Formula & Functional & Remark & Interface separation energy [J/m2] \\
\hline
Ce(111)/fluorite-type ThO$_2$(110) & ML-r²SCAN+rVV10 & this method failed a lab check & 1.48 \\